Estimates from a network trained on simulations for real and hypothetical materials (not first-principles results)

| Crystal | Method | Remark | Electron Schottky barrier [eV] |
|---|---|---|---|
| Im-3m Nb(110) on P63/mmc CuAlO2(10-10) | ML-r2SCAN+rVV10 with HSE06 band edges | this method failed a lab check | 1.50 |
| YAg (111)/Ca$_{4}$Sb$_{2}$O (001) stack | ML-r2SCAN+rVV10 with HSE06 band edges | this method failed a lab check | 0.20 |
| bcc W (110)/rhombohedral GeTe (11$\bar{2}$0) stack | ML-r2SCAN+rVV10 with HSE06 band edges | this method failed a lab check | 0.46 |
| I4/mcm Ta2B(101) on Fm-3m LaAs(100) | ML-r2SCAN+rVV10 with HSE06 band edges | this method failed a lab check | -0.31 |
| NiSi$_{2}$ (111)/Li$_{3}$Sb (100) stack, lattice match 3 | ML-r2SCAN+rVV10 with HSE06 band edges | this method failed a lab check | 0.85 |
| HoHg (100)/AlInN$_{2}$ (010) [wurtzite (10-10)] stack | ML-r2SCAN+rVV10 with HSE06 band edges | this method failed a lab check; 4f levels left out | 0.44 |
| RuO$_{2}$ (100)/Rb$_{2}$Te (111) stack, lattice match 2 | ML-r2SCAN+rVV10 with HSE06 band edges | this method failed a lab check | 1.86 |
| RuO$_{2}$ (100)/SbI$_{3}$ (0001) stack | ML-r2SCAN+rVV10 with HSE06 band edges | this method failed a lab check | 1.31 |
| Pm-3m ScAl3(111) on R-3m Ge4As2Te7(0001) | ML-r2SCAN+rVV10 with HSE06 band edges | this method failed a lab check | 0.02 |
| PtIn$_{2}$ (111)/Ge$_{2}$As$_{2}$Te$_{5}$ (0001) stack | ML-r2SCAN+rVV10 with HSE06 band edges | this method failed a lab check | 0.02 |
| P63/mmc Cr2AlC(0001) on F-43m ZnSe(110), fit 2 | ML-r2SCAN+rVV10 with HSE06 band edges | this method failed a lab check | 0.26 |
| HfN (100)/GdGaO$_{3}$ (100) stack | ML-r2SCAN+rVV10 with HSE06 band edges | this method failed a lab check; 4f levels left out | 1.33 |
| FePd (101)/cubic CdSe (110) stack | ML-r2SCAN+rVV10 with HSE06 band edges | this method failed a lab check | -0.27 |
| Os (10$\bar{1}$1)/KNO$_{3}$ (11$\bar{2}$0) stack | ML-r2SCAN+rVV10 with HSE06 band edges | this method failed a lab check | 1.17 |
| P63/mmc RhTe(10-10) on R-3m B6O(01-12) | ML-r2SCAN+rVV10 with HSE06 band edges | this method failed a lab check | 1.44 |
| V$_{2}$AlC (10$\bar{1}$0)/InSb (111)A stack | ML-r2SCAN+rVV10 with HSE06 band edges | this method failed a lab check | -0.01 |
| Ti$_{5}$Si$_{4}$ (001)/ZnSiN$_{2}$ (100) stack | ML-r2SCAN+rVV10 with HSE06 band edges | this method failed a lab check | 2.20 |
| TiSi$_{2}$ (111) [Fddd]/PbZrO$_{3}$ (011) stack | ML-r2SCAN+rVV10 with HSE06 band edges | this method failed a lab check | 1.05 |
| Pnma NiSi(011) on Fm-3m SrTe(100) | ML-r2SCAN+rVV10 with HSE06 band edges | this method failed a lab check | 0.84 |
| Pt (111)/AlAs (110) stack | ML-r2SCAN+rVV10 with HSE06 band edges | this method failed a lab check | 0.81 |
| SrTl (110)/MgSc$_{2}$S$_{4}$ (110) stack | ML-r2SCAN+rVV10 with HSE06 band edges | this method failed a lab check | 0.09 |
| MoSi$_{2}$ (110)/BaMoO$_{4}$ (001) stack | ML-r2SCAN+rVV10 with HSE06 band edges | this method failed a lab check | 0.93 |
| AlB2-type YSi$_{2}$ (10$\bar{1}$0)/cubic SrZrO$_{3}$ (100) stack | ML-r2SCAN+rVV10 with HSE06 band edges | this method failed a lab check | 1.59 |
| P-62m TaN(10-10) on P4/nmm BiOF(001) | ML-r2SCAN+rVV10 with HSE06 band edges | this method failed a lab check | 0.48 |
| ScSb (100)/trigonal GeO$_{2}$ (10$\bar{1}$0) stack | ML-r2SCAN+rVV10 with HSE06 band edges | this method failed a lab check | 1.15 |
| Fm-3m Pt(100) on P42/m La2Pd2O5(110) | ML-r2SCAN+rVV10 with HSE06 band edges | this method failed a lab check | 1.23 |
| P63/mmc C(0001) on I4/mcm AgAuF4(100) | ML-r2SCAN+rVV10 with HSE06 band edges | this method failed a lab check | 0.50 |
| Fm-3m Cu(111) on C2/m Gd3BiO3(100) | ML-r2SCAN+rVV10 with HSE06 band edges | this method failed a lab check; 4f levels left out | 0.96 |
| Fm-3m Pd(110) on P-3m1 MgAl2C2(0001) | ML-r2SCAN+rVV10 with HSE06 band edges | this method failed a lab check | 1.88 |
| RuB$_{2}$ (110)/Bi$_{2}$Se$_{3}$O$_{10}$ (110) stack | ML-r2SCAN+rVV10 with HSE06 band edges | this method failed a lab check | 1.54 |
| Cr$_{3}$C$_{2}$ (001)/B$_{6}$P (10$\bar{1}$1) stack | ML-r2SCAN+rVV10 with HSE06 band edges | this method failed a lab check | 1.30 |
| P42/n Zr3Si(100) on I41/amd TiO2(112) | ML-r2SCAN+rVV10 with HSE06 band edges | this method failed a lab check | 0.16 |